Output of a DFT surrogate for materials that may not exist (not simulated directly):

formula	space group	system	method	remark	transition level above valence band (0/-1) [eV]
CdAl2S4	Pnma	point defect O_S	ML-r²SCAN with HSE06 band edges	further charges may be stable	3.63
CuNiSbS3	P2_12_12_1	point defect N_S	ML-DD-RSH-CAM	further charges may be stable	0.13
Au3SnP7	P2_1/m	point defect Ge_P	ML-r²SCAN with HSE06 band edges	further charges may be stable	0.00
Cd2MgSnSe4	I-4	Cd on Mg's site	ML-HSE06 hybrid DFT	further charges may be stable	1.50
BaGa2Si2O8	C2/c	K on Ba's site	ML-DD-RSH-CAM	further charges may be stable	2.49
Na2Au2P2S6	C2	Na vacancy	ML-r²SCAN+rVV10 with HSE06 band edges	further charges may be stable	0.35
La2Pd2O5	P42/m	Cl on O's site	ML-r²SCAN with HSE06 band edges	further charges may be stable	2.36
LaWN3	C2/c	point defect V_W	ML-HSE06 hybrid DFT	further charges may be stable	2.59